| Formula | Symmetry | Case | Functional | Remark | Result |
|---|---|---|---|---|---|
| BeCdSi2As4 | I-4, tetragonal | vanadium on the Si site | an ML model of the study of a defect (r²SCAN, against HSE06's band edges) | further charges may be stable | defect's formation energy in mid-gap, under the growth that favours it 1.06 eV |
| PbS | Fm-3m, cubic | As_S, in the growth that favours it most | ML-r²SCAN+rVV10 with HSE06 band edges | further charges may be stable | formation energy with Fermi level in mid gap 0.23 eV |
| NaZnN | P21/c | Ga on Zn's site, in the growth that favours it most | ML-r²SCAN with HSE06 band edges | further charges may be stable | formation energy with Fermi level in mid gap 0.23 eV |
| Lu2Si2O7 | C2/m, monoclinic | P_Si, in the growth that favours it most | ML-r²SCAN with HSE06 band edges | further charges may be stable | formation energy with Fermi level in mid gap 0.01 eV |
| Ca3Mg2B10C54 | Pnma, orthorhombic | Al_C, in the growth that favours it most | ML-r²SCAN with HSE06 band edges | further charges may be stable | formation energy with Fermi level in mid gap 3.98 eV |
| cuspidine (Ca4Si2O7F2) | - | v_F, in the growth that favours it most | ML-r²SCAN with HSE06 band edges | further charges may be stable | formation energy with Fermi level in mid gap 0.08 eV |
| CuB4Te2Au3S6 | I4/mmm | interstitial H | an ML model of the study of a defect (r²SCAN+rVV10, against HSE06's band edges) | further charges may be stable | defect's formation energy in mid-gap, under the growth that favours it 1.45 eV |
| YSc3O6 | Ia-3, cubic | Co_Y | an ML model of the study of a defect (r²SCAN, against HSE06's band edges) | further charges may be stable | defect's formation energy in mid-gap, under the growth that favours it 0.72 eV |
| Li2BiTaO6 | R3, rhombohedral | Lu_Ta | an ML model of the study of a defect (r²SCAN, against HSE06's band edges, with one trapped carrier's self-interaction removed) | further charges may be stable | defect's formation energy in mid-gap, under the growth that favours it 2.47 eV |
| SrBi4O7 | Pmn21 | interstitial F, in the growth that favours it most | ML-r²SCAN with HSE06 band edges | further charges may be stable | formation energy with Fermi level in mid gap 0.79 eV |
| NiTeO4 | Imma, orthorhombic | N_O, in the growth that favours it most | ML-r²SCAN with HSE06 band edges | further charges may be stable | formation energy with Fermi level in mid gap 4.30 eV |
| Cu2SiTe3 | Cc, monoclinic | H_i | an ML model of the study of a defect (r²SCAN, against HSE06's band edges) | further charges may be stable | defect's formation energy in mid-gap, under the growth that favours it 1.12 eV |
| W3TeSe5 | R3m | Te on W's site, in the growth that favours it most | ML-r²SCAN+rVV10 with HSE06 band edges | further charges may be stable | formation energy with Fermi level in mid gap 3.90 eV |
| GaAlSb2 | R3m | C on Sb's site, in the growth that favours it most | ML-r²SCAN+rVV10 with HSE06 band edges | further charges may be stable | formation energy with Fermi level in mid gap 1.66 eV |
| CrUTiO6 | P312, trigonal | Cr_U, in the growth that favours it most | ML-r²SCAN with HSE06 band edges | further charges may be stable | formation energy with Fermi level in mid gap 1.87 eV |
| RbBi5S8 | C2/m | S vacancy, in the growth that favours it most | ML-r²SCAN+rVV10 with HSE06 band edges | further charges may be stable | formation energy with Fermi level in mid gap 0.14 eV |
| Ca2RuP4 | P21/c | Se on P's site, in the growth that favours it most | ML-r²SCAN with HSE06 band edges | further charges may be stable | formation energy with Fermi level in mid gap 1.45 eV |
| Ag6SiO4(SO4) | I41/amd, tetragonal | B_Si | an ML model of the study of a defect (r²SCAN, against HSE06's band edges) | further charges may be stable | defect's formation energy in mid-gap, under the growth that favours it 1.06 eV |
| TaON | P21/c, monoclinic | W_Ta, in the growth that favours it most | ML-r²SCAN with HSE06 band edges | further charges may be stable | formation energy with Fermi level in mid gap 0.40 eV |
| ordered Hg0.25Zn0.75Te | Pmn21, orthorhombic | N_Te | an ML model of the study of a defect (r²SCAN+rVV10, against HSE06's band edges) | further charges may be stable | defect's formation energy in mid-gap, under the growth that favours it 2.69 eV |
| BaZrO3 | I4/mcm | La on Ba's site, in the growth that favours it most | ML-r²SCAN with HSE06 band edges | further charges may be stable | formation energy with Fermi level in mid gap -1.56 eV |
| SrTe | Fm-3m | interstitial Li, in the growth that favours it most | ML-r²SCAN+rVV10 with HSE06 band edges | further charges may be stable | formation energy with Fermi level in mid gap -0.30 eV |
| Lu3Cu3Bi4 | I-43d, cubic | Sr_Bi, in the growth that favours it most | ML-r²SCAN with HSE06 band edges | further charges may be stable | formation energy with Fermi level in mid gap 2.97 eV |
| Cd2ZnTe3 | Cc, monoclinic | Zn_i, in the growth that favours it most | ML-r²SCAN+rVV10 with HSE06 band edges | further charges may be stable | formation energy with Fermi level in mid gap 1.63 eV |
| Y4N2Te3 | C2/c, monoclinic | N_i, in the growth that favours it most | ML-r²SCAN+rVV10 with HSE06 band edges | further charges may be stable | formation energy with Fermi level in mid gap 2.51 eV |
| ordered NaAl0.6In0.4TeS | Cc, monoclinic | Fe_Na, in the growth that favours it most | ML-r²SCAN+rVV10 with HSE06 band edges | further charges may be stable | formation energy with Fermi level in mid gap 0.99 eV |
| Sr3As4 | Fdd2 | Ba on As's site, in the growth that favours it most | ML-r²SCAN+rVV10 with HSE06 band edges | further charges may be stable | formation energy with Fermi level in mid gap 2.70 eV |
| β-SiB3 | - | H_i | an ML model of the study of a defect (r²SCAN, against HSE06's band edges) | further charges may be stable | defect's formation energy in mid-gap, under the growth that favours it 1.29 eV |
| ferroelectric orthorhombic ZrO2 | - | H_i | an ML model of the study of a defect (r²SCAN, against HSE06's band edges) | further charges may be stable | defect's formation energy in mid-gap, under the growth that favours it 0.99 eV |
| Ca3SiO | Imma, orthorhombic | v_Si, in the growth that favours it most | ML-r²SCAN with HSE06 band edges | further charges may be stable | formation energy with Fermi level in mid gap 1.27 eV |
| GaP | P63mc, hexagonal | Zn_P, in the growth that favours it most | ML-r²SCAN with HSE06 band edges | further charges may be stable | formation energy with Fermi level in mid gap 2.12 eV |
| chalcopyrite MgSnP2 | - | v_Mg, in the growth that favours it most | ML-r²SCAN with HSE06 band edges | further charges may be stable | formation energy with Fermi level in mid gap 2.46 eV |